ML-r²SCAN gives amorphous Si85Pu15 oxynitride with 27% N (remark: a learned potential made the glass) an estimated bandgap with tail states of 2.43 eV.